Surrogate-model predictions

1. diamond, Ga on C's site next to interstitial C: estimated HSE06 binding energy for E_F pinned at mid-gap 1.52 eV
2. α-quartz GeO2, P_Ge-Sc_Ge complex: ML-predicted HSE06 binding energy with the Fermi level at the conduction band's bottom 0.96 eV
3. GaN (space group P63mc), Ag on interstitial sites [+2], wurtzite: ML-r2SCAN diffusion barrier 0.8 eV
4. monoclinic ZrO2, one Sc atom in place of a host Zr atom in the first coordination shell of one Ni atom in an interstitial position: ML-estimated HSE06 binding energy associated with Sc_Zr(-1) + Ni_i(+1) → Sc_Zr–Ni_i(0) 0.52 eV
5. 4H-SiC, substitutional Co on the Si sublattice next to interstitial N: ML-HSE06 E_B (neutral) 1.75 eV
6. YOF (space group R-3m), Fe atom at an interstitial site in charge state +3, rhombohedral: ML-estimated HSE06 migration barrier 2.26 eV
7. rhombohedral LaAlO3 (space group R-3c), S at a site normally held by O directly beside the Cu-on-La substitution: estimated HSE06 binding energy of the neutral pair 2.52 eV
8. zinc-blende GaP (space group F-43m), V_Ga-K_i pair: estimated HSE06 (remark: shallow levels aren't counted) E(+1/0) − E_VBM 0.05 eV